Surrogate-model predictions

* TiAl(110)/DyCl3(010): estimated r2SCAN+rVV10 (remark: this method failed a lab check: work of separation) work of separation W_sep 0.5 J m-2
* HfSiO4(100)/TiS2(0001): estimated r2SCAN+rVV10 work of separation W_sep 0.3 J m-2
* Pt(111)/Sm2O2S(0001): estimated r2SCAN+rVV10 (remark: this method failed a lab check: work of separation) work of separation W_sep 1.6 J m-2
* NiSb2(010)/MgTiO3(10-14): estimated r2SCAN+rVV10 (remark: this method failed a lab check: work of separation) work of separation W_sep 0.5 J m-2
* YGe(111)/cubic SrZrO3(110): estimated r2SCAN+rVV10 (remark: this method failed a lab check: work of separation) work of separation W_sep 1.5 J m-2
* Pnnm PtGe2(101) on C2/m TiO(20-1): estimated r2SCAN+rVV10 work of separation W_sep 2.4 J m-2
* V2C(111)/Mg(0001) interface: estimated r2SCAN+rVV10 (remark: this method has passed no lab check, and failed one on pairs that react) work of separation W_sep 2.4 J m-2
* HoTe(100)/BaZrO3(110): estimated r2SCAN+rVV10 (remark: this method failed a lab check: work of separation) work of separation W_sep 1 J m-2
* CoPt(001)/NbGe2(10-11): estimated r2SCAN+rVV10 work of separation W_sep 3.9 J m-2
* F-43m GaAs(110) on I-42d CdSnP2(110): estimated r2SCAN+rVV10 work of separation W_sep 1.7 J m-2
* MoP(10-10)/OsSi(110): estimated r2SCAN+rVV10 (remark: this method failed a lab check: work of separation) work of separation W_sep 2.9 J m-2
* BaNbO3(111)/InSe(0001) (P6_3/mmc): estimated r2SCAN+rVV10 (remark: this method failed a lab check: work of separation) work of separation W_sep 1 J m-2
* TiAl(001)/Ir3Si(001): estimated r2SCAN+rVV10 work of separation W_sep 6.5 J m-2
* AuSn4(001)/TiAl(001): estimated r2SCAN+rVV10 work of separation W_sep 3.3 J m-2
* WC(10-11)/Hf3Si2(110): estimated r2SCAN+rVV10 work of separation W_sep 4.4 J m-2
* Al-terminated LiAlO2(101)/Pb(111) interface: estimated r2SCAN+rVV10 (remark: this method failed a lab check: a work of adhesion's change between two substrates) work of separation W_sep 0.6 J m-2
* Cmmm Nb5B6(010) on P21/c TaON(11-1): estimated r2SCAN+rVV10 (remark: this method failed a lab check: work of separation) work of separation W_sep 3.3 J m-2
* P-3m1 BaMg2Bi2(10-11) on Fdd2 Sr3As4(010): estimated r2SCAN+rVV10 work of separation W_sep 0.6 J m-2
* Mo2GaC(0001)/OsAs2(010): estimated r2SCAN+rVV10 (remark: this method failed a lab check: work of separation) work of separation W_sep 4.4 J m-2
* Co2Si(100)/Nb3Pt(100): estimated r2SCAN+rVV10 work of separation W_sep 5.4 J m-2
* hexagonal MoS2(0001)/KTbS2(0001): estimated r2SCAN+rVV10 work of separation W_sep 0.2 J m-2
* Cmcm NiB(110) on Pm-3n Mo3Si(110): estimated r2SCAN+rVV10 work of separation W_sep 5.8 J m-2
* Pm-3m LuPd(110) on P-3m1 Rb2PtC2(11-20): estimated r2SCAN+rVV10 (remark: this method failed a lab check: work of separation) work of separation W_sep 1.2 J m-2
* Fd-3m LiZn(100) on Im-3m Nb(100): estimated r2SCAN+rVV10 work of separation W_sep 2.4 J m-2
* HfTe3(001)/PmPo(100): estimated r2SCAN+rVV10 work of separation W_sep 0.9 J m-2
* I4/mmm Sr4As2O(001) on I-42d SiO2(001): estimated r2SCAN+rVV10 work of separation W_sep 2.7 J m-2
* P21/m Ta2Se3(10-1) on I-42d CuGaSe2(101): estimated r2SCAN+rVV10 (remark: this method failed a lab check: work of separation) work of separation W_sep 0.3 J m-2
* Mg(0001)/TaIr3(110): estimated r2SCAN+rVV10 work of separation W_sep 4 J m-2
* ZrSiO4(100)/Ca3SiO(110): estimated r2SCAN+rVV10 work of separation W_sep 1.1 J m-2
* Fd-3m C(110) on Fm-3m NaBr(110): estimated r2SCAN+rVV10 work of separation W_sep 0.4 J m-2
* Ca(110)/AlB2(0001): estimated r2SCAN+rVV10 work of separation W_sep 2.6 J m-2
* Co2MnAl(110)/NiGe(101): estimated r2SCAN+rVV10 work of separation W_sep 3.4 J m-2